Q: What does ML-HSE06 + spin-orbit coupling give for the interface of MgS with GaSb₀.₈₁₂₅As₀.₁₈₇₅ on InP(001) (remark: this method failed a lab check)?
A: The CBO (GaAs₀.₁₈₇₅Sb₀.₈₁₂₅ − MgS) is -0.44 eV.

Task: estimate the ML-r²SCAN+rVV10 result for the neutral point defect Vac(Lu) in CaLu₂ZrTe₆ (space group Fdd2) (Lu-rich chemical potentials).
Answer: defect formation enthalpy ΔH_f 5.77 eV

Q: What does ML-r²SCAN+rVV10 give for baddeleyite-structured HfO₂(001) with a TiN(001) overlayer (remark: this method failed a lab check)?
A: The work of interfacial separation per unit area is 1.40 J/m^2.

Task: estimate the ML-r²SCAN result for Mg17GeTe16Pb (space group P63mc).
Answer: ε_s 9.0